Estimates, from a fitted model

For each compound: ML-estimated bandgap [eV]; ML-estimated bulk modulus K [GPa]; ML-estimated total thermal conductivity [W/(m K)]
Yb4Ti(SO)4, 1.46 104 1.92
CsPbTeSe3F, 1.41 18.9 0.403
Sr3Cu2(TcO2)2, 1.14 108 2.51
K2Ge(AuS2)2, 2.89 18.3 0.85
Cs1.4K0.6HfCl6, 5.33 13.9 0.64
Zr0.5Ti0.5Cl3, 1.76 14.0 1.36
As1.98P0.02O3, 3.94 17.7 2.01
K0.6Na0.4Cl, 8.25 20.9 2.93
Mn3Fe2Se3S12, 1.31 33.1 2.18
trigonal Ca0.6Mg0.4H2O2 (P-3m1, No. 164), 6.51 37.8 8.8
SrLiF3, 11.03 79 3.51
Sr3CrInF12, 4.55 66 1.23
HgFe2O4, 1.73 150 4.39
Hf0.41Ti0.59Se2, 0.25 39.1 2.83
Gd1.99Pb0.01O2S, 4.58 116 5.8
W0.8Sn0.2Se2, 1.07 50.1 4.91
B5Sr, 1.39 161 27.1
tetragonal CdSiSb2 (I-42d, No. 122), 0.97 56 4.58
AsCd3Se4Br, 2.18 30.9 0.62
In2.88Mn0.12CrO6, 2.59 193 5.0
SbRhSe4, 0.91 44.3 2.73
Zn0.94Pd0.06O, 2.96 141 15.7
Bi2TeS0.16Se1.84, 0.27 41.2 0.70
CsCrSi5O12, 4.04 72 2.54
Hf0.01In1.99O3, 3.29 183 11.3
CsAlS4, 3.14 15.5 0.99
SrSi4(VO4)6, 2.74 68 2.94
Co6Ge6O24H12, 3.59 76 3.23
cubic Cs2AgTb0.52Sb0.48Br6 (Fm-3m, No. 225), 2.44 22.4 0.284
cubic CeCo4As12 (Im-3, No. 204), 0.18 119 5.5
Al0.96In0.04N, 5.54 203 35.0
Ta2Ag3LiSe12, 1.30 29.0 0.72